Estimates, from a fitted model

At 300 K, Imm2 V4Ga0.06Ge0.94S8 has an ML-estimated volume per atom of 17.54 Å³.
At 300 K, PrB2Zn2 has an ML-estimated volume per atom of 14.40 Å³.
At 300 K, ReRhBi has an ML-estimated volume per atom of 17.52 Å³.
At 300 K, P1 Cs2As12Tc2O23F6 has an ML-estimated volume per atom of 15.89 Å³.
At 300 K, YbCaAg4 has an ML-estimated volume per atom of 21.9 Å³.
At 300 K, P21/c K4Co3Te9 has an ML-estimated volume per atom of 31.5 Å³.
At 300 K, K2MnP2O7 has an ML-estimated volume per atom of 14.95 Å³.
At 300 K, Mn2Zn has an ML-estimated volume per atom of 13.21 Å³.
At 300 K, Ba3MgGeN4 has an ML-estimated volume per atom of 18.84 Å³.